Neural-network predictions for known or invented materials (not calculations)

Calculations on the interface of InₓGa₁₋ₓAs (x = 0.5625) with AlSb (substrate: InP(110)) with ML-HSE06 with spin–orbit coupling yield a predicted first layer's gap of 0.6 eV.